Machine-learning estimates, not calculations

ZnGaInO4 (P2/m), Re(Zn)-Ge(Ga) pair, an ordered alloy by ML-estimated HSE06 hybrid DFT -> binding energy (energy released on pairing) for (Ge(Ga)–Re(Zn))^2+ formed from Ge(Ga)^+ + Re(Zn)^+ -0.33 eV